Surrogate-model predictions

We ran ML-r2SCAN+rVV10 on Hf(0001) [P6_3/mmc] grown on Zr2Ni(211) [I4/mcm] and found that its work per unit area to separate the interface into two free surfaces is 3.71 J/m2.
When Fm-3m Pt(100) on Pnma ZrGe(010) is calculated with ML-r2SCAN+rVV10, the work per unit area to separate the interface into two free surfaces is 4.61 J/m2.
When P6/mmm CoSn(0001) on Fd-3m HfW2(111) is calculated with ML-r2SCAN+rVV10, the work per unit area to separate the interface into two free surfaces is 5.36 J/m2.
When Nb3Au(110) [Pm-3n] grown on Lu2WO6(001) [P2/c] is calculated with ML-r2SCAN+rVV10 (remark: this method failed a lab check: work of separation), the work per unit area to separate the interface into two free surfaces is 3.59 J/m2.
When SrF2(110) [Fm-3m] grown on PbTiO3(210) [P4mm] is calculated with ML-r2SCAN+rVV10, the work per unit area to separate the interface into two free surfaces is 1.04 J/m2.
We ran ML-r2SCAN+rVV10 on LaCd(110) [Pm-3m] grown on TaRu(101) [P4/mmm] and found that its work per unit area to separate the interface into two free surfaces is 2.92 J/m2.
We ran ML-r2SCAN+rVV10 on Ag(110) [Fm-3m] grown on Ca3SnO(110) [Pm-3m] (remark: this method failed a lab check: work of separation) and found that its work per unit area to separate the interface into two free surfaces is 1.56 J/m2.
We ran ML-r2SCAN+rVV10 on Cd(0001) [P6_3/mmc] grown on Ru2Si(001) [Pnma] and found that its work per unit area to separate the interface into two free surfaces is 2.14 J/m2.